Compound  Symmetry  Method  Conduction-band effective mass [m0]
triclinic O24P6Pt2Ti3Zn  P1  ML-r2SCAN+U  23.4
orthorhombic C17H19IN2O  Pna2_1  ML-r2SCAN meta-GGA  6.7
rhombohedral Li3S8Sc3Ti  R-3m  ML-r2SCAN meta-GGA  1.29
monoclinic CsI4In2Rb  P2/m  ML-r2SCAN+rVV10  0.46
hexagonal Br6NbO4Pr3  P6_3/m  ML-r2SCAN meta-GGA  3.9
monoclinic AlInNbSe5  C2  ML-r2SCAN+rVV10  0.98
cubic Ag4Cl6FMo  F-43m  ML-r2SCAN+U+rVV10  0.41
tetragonal Cs2F5OSb  I4mm  ML-r2SCAN meta-GGA  0.74